compound & space group & method & result \\
\hline
LiRuO5 & P2/m & ML-r2SCAN+rVV10 & states at Fermi level 0.306 per eV per atom \\
Y3(BO3)S3 & P-1 & ML-r2SCAN shifted to the HSE06 gap & birefringence at 589 nm 0.069 \\
GaFe2SnS6 & C2/c & ML-DFT-r2SCAN & Poisson ratio 0.291 \\
monoclinic S$_2$B$_2$O$_5$ & No. 14 & ML-DFT-r2SCAN & volume 14.0 Å³ per atom \\
V2CAs2 & R-3m & ML-r2SCAN+rVV10 & unscreened plasma energy of free electrons 3.96 eV \\
monoclinic TaCu$_2$Ge$_2$Te$_8$ & No. 12 & ML-r2SCAN+rVV10 & interband ε2 (0.5 eV) 26.3 \\
monoclinic Tb(OH)$_2$Br & No. 11 & ML-DFT-r2SCAN & total infrared intensity 2897 km/mol \\
CrCo2Ir & Cmcm & ML-DFT-r2SCAN & width of hyperbolic range 0.000 eV \\
SrPd2P4 & Pm & ML-DFT-r2SCAN & interband ε2 (2 eV) 10.9 \\
orthorhombic KCu$_2$TaS$_4$ & No. 67 & ML-r2SCAN+SOC & conduction spin splitting coefficient α 0.0014 eV Å \\
InGaAs (18.75% In)/In$_{0.4375}$Al$_{0.5625}$As$_{0.8125}$P$_{0.1875}$ heterostructure, pseudomorphic on InAs$_{0.375}$P$_{0.625}$(001) & - & ML-HSE06+SOC & predicted second layer's gap 1.46 eV \\
trigonal Na$_5$B$_6$C$_2$N$_4$ & No. 147 & ML-r2SCAN+rVV10 & net magnetic moment 0.000 μB per atom \\
rhombohedral Sc$_3$NbCo$_8$ & No. 160 & ML-DFT-r2SCAN & rms Fermi velocity 2.10 ×10⁵ m/s \\
PbTcBr6 & C2/m & ML-r2SCAN+rVV10 shifted to the HSE06 gap & birefringence at 589 nm 0.36 \\
hexagonal Sc$_6$NiAl$_2$ & No. 189 & ML-DFT-r2SCAN & reflectance (650 nm) 50.0 % \\
tetragonal Ni$_3$RhAl$_4$ & No. 123 & ML-DFT-r2SCAN & reflectance (650 nm) 47.8 % \\